formula  space group  system  method  remark  ionisation energy [eV]
Ca<sub>9</sub>Sr<sub>3</sub>N<sub>8</sub>(10-11) surface  R-3, no. 148  -  ML-r2SCAN+U  -  2.25
Ti<sub>3</sub>Pb<sub>2</sub>O<sub>8</sub>(11-2) surface  C2/m, no. 12  -  ML-DFT (r2SCAN)  -  5.97
Ag<sub>2</sub>RbCsTeSe(100) surface  Pnma, no. 62  -  ML-DFT (r2SCAN)  -  3.47
BaY2TiO6  P63/mcm  (10-10) surface  ML-DFT (r2SCAN)  -  5.05
ZnFe2O4  Pnma  (100) surface  ML-DFT (r2SCAN)  -  5.14
PtSn2O6  P42/mnm  (100) surface  ML-DFT (r2SCAN)  -  7.35
MoTeO<sub>6</sub>(101) surface  Imma, no. 74  -  ML-DFT (r2SCAN)  -  7.45
Ca4Sn2PbO7  R3c  (11-20) surface  ML-r2SCAN+rVV10  -  4.19
HfBaN<sub>2</sub>(10-14) surface  R-3m, no. 166  -  ML-r2SCAN+rVV10  -  2.53
WGd<sub>6</sub>O<sub>12</sub>(11-20) surface  R-3, no. 148  -  ML-r2SCAN+rVV10  -  4.33
RbInSe2  R-3m  (0001) surface  ML-r2SCAN+rVV10  -  1.89
calcium metavanadate(310) surface  C222, no. 21  -  ML-r2SCAN+rVV10  -  7.78
CdCs<sub>2</sub>Se<sub>3</sub>(010) surface  Cc, no. 9  -  ML-r2SCAN+rVV10  -  3.80
ZrSm<sub>2</sub>PbO<sub>7</sub>(010) surface  P2/c, no. 13  -  ML-DFT (r2SCAN)  4f levels left out  6.26
Zn<sub>3</sub>BaS<sub>4</sub>(112) surface  I-42m, no. 121  -  ML-DFT (r2SCAN)  -  5.42
GaScPr<sub>2</sub>O<sub>6</sub>(112) surface  P2<sub>1</sub>/c, no. 14  -  ML-DFT (r2SCAN)  4f levels left out  6.25